Machine-learning estimates, not calculations

{"compound": "LiC(011) (Immm) with a PbTiO₃(100) (Pm3̄m) overlayer", "method": "estimated r²SCAN+rVV10", "work of separation per unit area [J/m2]": 1.36}
{"compound": "Co(101̄0) (P6₃/mmc) with an Os(101̄0) (P6₃/mmc) overlayer", "method": "estimated r²SCAN+rVV10", "work of separation per unit area [J/m2]": 4.71}
{"compound": "R-3c Al2O3(0001) on P-3m1 CaZn2As2(0001)", "method": "estimated r²SCAN+rVV10", "work of separation per unit area [J/m2]": 1.02}
{"compound": "P6/mmm VB2(10-11) on I4/m Ta4N5(100)", "method": "estimated r²SCAN+rVV10", "work of separation per unit area [J/m2]": 2.46}
{"compound": "Nb₃Au(111) (Pm3̄n) with a W(111) (Im3̄m) overlayer", "method": "estimated r²SCAN+rVV10", "work of separation per unit area [J/m2]": 6.27}
{"compound": "Ta₂Se(001) (P4/nmm) with a Tl(101̄0) (P6₃/mmc) overlayer", "method": "estimated r²SCAN+rVV10", "work of separation per unit area [J/m2]": 0.56}
{"compound": "RbAu(100) (Pm3̄m) with a ZnGa₂Te₄(100) (I4̄) overlayer", "method": "estimated r²SCAN+rVV10", "work of separation per unit area [J/m2]": 1.05}
{"compound": "Pm-3m MgAu(111) on P63mc PbI2(0001)", "method": "estimated r²SCAN+rVV10", "remark": "this method failed a lab check: work of separation", "work of separation per unit area [J/m2]": 0.35}
{"compound": "MnPS₃(001) (C2/m) with a V₂O₅(001) (P2₁/m) overlayer", "method": "estimated r²SCAN+rVV10", "work of separation per unit area [J/m2]": 0.23}
{"compound": "W(110) (Im3̄m) with a TaGe₂(101̄0) (P6₂22) overlayer", "method": "estimated r²SCAN+rVV10", "work of separation per unit area [J/m2]": 4.09}
{"compound": "Ca₂ZnN₂(001) (I4/mmm) with a CaCN₂(011̄2) (R3̄m) overlayer", "method": "estimated r²SCAN+rVV10", "work of separation per unit area [J/m2]": 0.87}
{"compound": "PbBrF(001) (P4/nmm) with a ZrRu(100) (Pm3̄m) overlayer", "method": "estimated r²SCAN+rVV10", "remark": "this method failed a lab check: work of separation", "work of separation per unit area [J/m2]": 1.57}